Surrogate-model predictions

According to ML-estimated HSE06, Mn at an interstitial site immediately neighbouring the Cu-on-Ga substitution in alpha-GaN has a binding energy of the complex formed via Cu_Ga(-2) + Mn_i(+1) → Cu_Ga–Mn_i(-1) of 2.04 eV.
At the ML-estimated HSE06 level, Mn on Si's site next to P on Zr's site in ZrSiO4 (I41/amd) (remark: shallow levels aren't counted) shows a 0/-1 ionization level above the VBM of 3.54 eV.
According to ML-HSE06, the O vacancy and Ni substituting for Zr side by side in monoclinic ZrO2 (remark: shallow levels aren't counted) has a transition level above valence band (+2/+1) of 1.14 eV.
According to ML-predicted HSE06, K at an interstitial site adjacent to F substituting for O in low quartz (SiO2) (remark: shallow levels aren't counted) has a 0/-2 level, VBM-referenced of 7.47 eV.